ML estimates for materials that may not exist.

1. V6YTe8 (R-3), neutral yttrium vacancy (Vac_Y), Y-rich growth conditions: ML-r²SCAN+rVV10 total magnetic moment change ΔM 0.01 μB
2. ZrMnSc2O6 (P21/c), neutral zirconium vacancy (V_Zr), Zr-rich growth conditions: ML-r²SCAN total magnetic moment change ΔM 1.35 μB
3. Mn4Sc3Ge2 (P-62m), neutral scandium vacancy (V_Sc), Sc-rich growth conditions: ML-r²SCAN total magnetic moment change ΔM 0.84 μB
4. Na5Al4 (P63/mcm), neutral Na vacancy, Na-rich: ML-r²SCAN total magnetic moment change ΔM 0.01 μB
5. Cu2BaO4 (Imma), neutral copper vacancy (V_Cu), Cu-rich growth conditions: ML-r²SCAN total magnetic moment change ΔM 0.98 μB
6. Co23B6 (Fm-3m), neutral Co vacancy, Co-rich: ML-r²SCAN total magnetic moment change ΔM -1.01 μB
7. AuAgSr2 (P21/m), neutral gold vacancy (V_Au), Au-rich growth conditions: ML-r²SCAN total magnetic moment change ΔM -0.01 μB
8. TiS2 (Fdd2), neutral sulfur vacancy (V_S), S-rich growth conditions: ML-r²SCAN+rVV10 total magnetic moment change ΔM 0.03 μB
9. SnMgAg2Te4 (I-42m), neutral magnesium vacancy (V_Mg), Mg-rich growth conditions: ML-r²SCAN+rVV10 total magnetic moment change ΔM -0.01 μB
10. TiCl3S6 (P6322), neutral Cl vacancy, Cl-rich: ML-r²SCAN total magnetic moment change ΔM 0.93 μB
11. Mn4As3N (Pm-3m), neutral nitrogen vacancy (V_N), N-rich growth conditions: ML-r²SCAN total magnetic moment change ΔM 0.22 μB
12. Sn7Zr5O24 (Pc), neutral tin vacancy (V_Sn), Sn-rich growth conditions: ML-r²SCAN total magnetic moment change ΔM 0.00 μB
13. Re4CrTe8 (P63/mmc), neutral rhenium vacancy (V_Re), Re-rich growth conditions: ML-r²SCAN total magnetic moment change ΔM 0.27 μB
14. CsCuTe4 (P213), neutral Te vacancy, Te-rich: ML-r²SCAN total magnetic moment change ΔM 0.00 μB
15. SnAg2Te2S (Cc), neutral sulfur vacancy (V_S), S-rich growth conditions: ML-r²SCAN total magnetic moment change ΔM -0.01 μB
16. Mo2AlN5 (P63/mmc), neutral aluminum vacancy (V_Al), Al-rich growth conditions: ML-r²SCAN total magnetic moment change ΔM 0.01 μB